Estimated by a model fitted to DFT

ML-estimated HSE06 predicts that carbon replacing an oxygen atom beside a Be_Cu substitution in Cu2O [Pn-3m] has a charge-conserving binding energy for Be_Cu(+1) + C_O(0) → Be_Cu–C_O(+1) of 0.55 eV. ML-HSE06 gives one Be atom in an interstitial position as a nearest neighbour of an interstitial Cr atom in C [Fd-3m] a binding energy of the neutral pair of 2.34 eV.